Output of a DFT surrogate for real and hypothetical materials

ML-r2SCAN meta-GGA run on Pt (Fm-3m), dilute Cr solute finished: enthalpy of solution from the pure element = -1.54 eV
ML-r2SCAN meta-GGA run on hexagonal Ti (P6_3/mmc), dilute Rh impurity finished: enthalpy of solution from the pure element = -0.89 eV